# Output of a DFT surrogate (not simulated directly)

ML-r2SCAN predicts that the zirconium indium nitride Zr7InN5 [C2/c] has a magnetic moment of 0.000 μB/atom. ML-r2SCAN predicts that the Ca-Cu-Sn-Pd compound CaCuSnPd [C2/m] has a magnetic moment of 0.000 μB/atom. ML-r2SCAN predicts that Li4TaSb3O12 [R3] has a magnetic moment of 0.000 μB/atom. ML-HSE06 gives the scandium copper oxide ScCu3O3 [P2/c] a magnetic moment of 0.000 μB/atom. ML-r2SCAN predicts that Ti7Si2Ag2Pd4O18 [C2] has a magnetic moment of 0.001 μB/atom. ML-r2SCAN predicts that BiP3O9 [Cc] has a magnetic moment of 0.000 μB/atom. ML-r2SCAN gives the Ti-Co-Pt compound TiCo2Pt [P4/mmm] a magnetic moment of 0.494 μB/atom. ML-r2SCAN gives Ca2Ga3Al5 [Ibam] a magnetic moment of 0.000 μB/atom.